Estimated by a model fitted to DFT

zinc-blende GaAs (F-43m), W on Ga's site next to Y on Ga's site by ML-HSE06 -> Eb (isolated defects minus complex) for (W_{Ga}-Y_{Ga})′ from W_{Ga}′ + Y_{Ga}× 0.13 eV
wurtzite GaN, complex of fluorine at an interstitial site and nickel at an interstitial site by estimated HSE06 -> Eb (isolated defects minus complex) for EF at the CBM 0.43 eV